ML-r2SCAN+rVV10 predicts that non-crystalline TaNO (atomic ratio Ta:N:O = 37:53:10, density 2.838 g/cm³) (remark: a learned potential made the glass; the potential biases the coordination) has a ⟨CN⟩ of 4.4.